Values estimated by a neural network for real and hypothetical materials (not calculations):

Within ML-r²SCAN, the (11-20) facet of La₃ZnTlS₇ (P6₃, hexagonal) (from the bulk band edges) is found to have an ionization energy of 4.71 eV.